AlPd5Hf2 (Pbam) was studied in ML-r2SCAN, where its ΔEf with SOC equals -0.82 eV/atom.
Y11VNi2Pt15Rh3 (P4/mmm) was studied in ML-r2SCAN, where its worst-axis ρ0λ equals 41.4 ×10⁻¹⁶ Ω m².